Approximate values: calculated results with some random noise added.

For reference, the approximate HSE06 migration barrier within the (0 0 1) plane for migration of the Ta interstitial in bulk 2H-WS2 (neutral, unpaired electrons: 5) (remark: If the spin changes on the way, to 1 unpaired electrons, the barrier in r2SCAN could be as low as 1.19 eV; If the spin changes on the way, to 1 unpaired electrons, the barrier in HSE06 could be as low as 1.63 eV; If the spin changes on the way, to 3 unpaired electrons, the barrier in r2SCAN could be as low as 1.25 eV; If the spin changes on the way, to 3 unpaired electrons, the barrier in HSE06 could be as low as 1.65 eV) is about 2.46 eV.
The table lists the approximate HSE06 three-dimensional migration energy for diffusion of O-site S via O vacancies in corundum Al2O3 (+2 charge state) as 1.59 eV.
Density functional theory with approximate r2SCAN puts the three-dimensional migration energy for diffusion of Au-site Ag via Au vacancies in fcc Au at about 0.48 eV.
Going by approximate HSE06, the three-dimensional migration energy for diffusion of Ga-site B via Ga vacancies in zinc-blende GaAs (-3 charge state) should be about 3.08 eV.
Within approximate r2SCAN, the ΔEm ([0 0 1] direction) for In migration by the interstitial mechanism in ZrSiO4 (I41/amd, zircon-type, charge +1) comes to 0.60 eV.
In the case of Cr migration by the interstitial mechanism in SiO2 (P3221, α-quartz, charge +2, unpaired electrons: 4), the ΔEm ([0 0 1] direction) from approximate HSE06 is about 0.39 eV.
According to approximate r2SCAN, the three-dimensional migration energy for migration of the Sb interstitial in zinc-blende BAs (+1 charge state) equals about 3.2 eV.
Next is Cu migration by the interstitial mechanism in ZnSe (F-43m, zinc-blende, charge +1), where approximate HSE06 puts the three-dimensional migration energy at about 0.50 eV.
For a system consisting of migration of the Co interstitial in polar orthorhombic HfO2 (neutral, unpaired electrons: 1), the approximate HSE06 ΔEm ([0 0 1] direction) is 1.5 eV.
